{"formula": "ScAl3C3", "sg": "P-6m2", "xc": "ML-r²SCAN+rVV10", "estimated bandgap [eV]": 0.27}
{"formula": "Zn₃Si₅O₁₃", "sg": "R3c", "case": "Zn antisite on the Si site (Zn_Si), at the chemical potential limit most favorable to the defect", "xc": "ML-r²SCAN with HSE06 band edges", "remark": "further charges may be stable", "defect formation energy at mid-gap [eV]": 2.45}
{"formula": "Cd(0001) coating on O-terminated PdCoO₂(0001)", "xc": "ML-r²SCAN+rVV10", "remark": "this method failed a lab check", "work of separation [J/m2]": 2.20}
{"formula": "Ba₂SrPd₄Ge₃", "sg": "P4̄m2", "xc": "ML-r2SCAN", "Drude plasma frequency [eV]": 3.37}